crystal  space group  case  theory  remark  result
NbPd2Ni2  C2/m  -  ML-r2SCAN meta-GGA  -  root-mean-square Fermi velocity 2.93 ×10⁵ m/s
LaMn2Sn2  P-1  -  ML-r2SCAN meta-GGA  -  minimum unscreened plasma energy over polarizations 1.39 eV
GaP(110) (F-43m) with a ScNi2(100) (Fd-3m) overlayer  -  -  ML-r2SCAN+rVV10 with HSE06 band edges  this method failed a lab check  hole Schottky barrier 1.02 eV
MgCa2YCo  P4/mmm  -  ML-r2SCAN meta-GGA  -  ρ0λ product 26.1 ×10⁻¹⁶ Ω m²
Sr2Mn2Sb2O  P6_3/mmc  -  ML-r2SCAN+rVV10 shifted to the HSE06 gap  -  refractive index at 589 nm 3.75
Si(100) (Fd-3m)/La2GeI2(0001) (R-3m) interface  -  -  ML-r2SCAN+rVV10  -  interface dipole 0.27 eV
Zn0.3125Cd0.6875S/MgS, strained to Ge (110)  -  -  ML-HSE06 with spin–orbit coupling  -  estimated energy gap of Zn0.3125Cd0.6875S 2.34 eV
LiTbErAgO8  I4122  -  ML-r2SCAN+U  -  me* in the ab plane 2.9 m0
CaZr2Cu  Immm  -  ML-r2SCAN meta-GGA  -  ρ0λ product 16.5 ×10⁻¹⁶ Ω m²
SrHfO3  P-1  missing Sr atom (v_Sr)  ML-HSE06 hybrid DFT  further charges may be stable  (0/1-) level's depth below the conduction band minimum 4.62 eV
Ca2IClF2  P4mm  at 300 K  ML-r2SCAN+rVV10  -  median group velocity vg of the heat carriers 2.33 km s⁻¹
YAu5  F-43m  -  ML-r2SCAN meta-GGA  -  bulk/shear modulus ratio 4.90